Surrogate-model predictions

## cubic V (111) on a cubic Cu (100) substrate
ML-estimated r2SCAN+rVV10 results
work of separation: 3.64 J/m²

## hexagonal ScB$_2$ (10-11) on a cubic Ni$_3$Ge (111) substrate
ML-estimated r2SCAN+rVV10 results
work of separation: 3.67 J/m²